compound, space group, functional, interband contribution to ε2 at 1 eV
hexagonal NiAl5 intermetallic, P-62m, ML-DFT (r2SCAN), 61
Zr4InZn, Cmce, ML-DFT (r2SCAN), 37
trigonal barium scandium osmium oxide BaScOsO6, P312, ML-DFT (r2SCAN), 0.28
Y5Pd2Se, P-62m, ML-DFT (r2SCAN), 33
tetragonal yttrium iridium sulfide Y5IrS4, I4/m, ML-r2SCAN+rVV10, 15
orthorhombic GaZn intermetallic, Cmme, ML-DFT (r2SCAN), 60
orthorhombic barium platinum germanide Ba2PtGe3, Fmmm, ML-DFT (r2SCAN), 19
monoclinic AgCu11Mg intermetallic, C2/m, ML-DFT (r2SCAN), 9
monoclinic hafnium titanium oxide Hf4TiO, P2_1/c, ML-DFT (r2SCAN), 34
rhombohedral CdSiSb2, R3m, ML-DFT (r2SCAN), 8
tetragonal Ti11As2Se2S2, I4_1/amd, ML-DFT (r2SCAN), 38
orthorhombic Cu2POSe2, Cmc2_1, ML-DFT (r2SCAN), 3.7
trigonal chromium sulfide Cr2S, P-3m1, ML-r2SCAN+rVV10, 20
rhombohedral Sr5La6Y4Sn10 intermetallic, R-3m, ML-r2SCAN+rVV10, 18
hexagonal UCo4Al intermetallic, P6/mmm, ML-DFT (r2SCAN), 48
Al5Ga6Ni2AgPt8Au2, P-6, ML-DFT (r2SCAN), 34
BaLa2Si6Ge12, R-3m, ML-DFT (r2SCAN), 13
orthorhombic InCu3Pt intermetallic, Pmmm, ML-DFT (r2SCAN), 30
tetragonal ZrAsS, P4mm, ML-DFT (r2SCAN), 8
tetragonal Sc2Zn intermetallic, I4/mmm, ML-DFT (r2SCAN), 27
tetragonal Zr4ZnPd intermetallic, P4/mcc, ML-DFT (r2SCAN), 52
rhombohedral Sr2GdZn9 intermetallic, R-3m, ML-DFT (r2SCAN), 47
In4AsTe7, P-3m1, ML-r2SCAN+rVV10, 23
Zn2NiGe, P21/m, ML-DFT (r2SCAN), 32